Estimates from a network trained on simulations for materials that may not exist (not calculations):

With ML-DFT-r2SCAN, we obtain for GdTa2BeAl3Fe3 (P4mm) an elastic constant (C12) of 75 GPa.

With ML-DFT-r2SCAN, we obtain for Fe2CuNi4AsN2 (Pc) an elastic constant (C12) of 132 GPa.

Calculations on Ga₃AuLa (I4̄m2) with ML-DFT-r2SCAN yield an elastic constant (C12) of 50 GPa.

With ML-DFT-r2SCAN, we obtain for AuAgCo₄Ga₃Y₂ (P4̄m2) an elastic constant (C12) of 74 GPa.